# Output of a DFT surrogate (not calculations)

ML-r²SCAN+rVV10 run on NiBi2B2 (space group P-3) finished: energy by which FM order is favored over the best competing order = 1 meV per magnetic atom